# A fitted model's guesses (not first-principles results)

[ML-r²SCAN] PrTmS3 (space group Aea2): shear elastic modulus = 39.5 GPa